Properties predicted by machine learning for possibly hypothetical materials (not calculations).

Crystal, Space group, Theory, Shear modulus [GPa]
LaRhAl2O6, "R-3, no. 148", ML-r2SCAN meta-GGA, 71
Pd4NbMg, "C2/m, no. 12", ML-r2SCAN meta-GGA, 56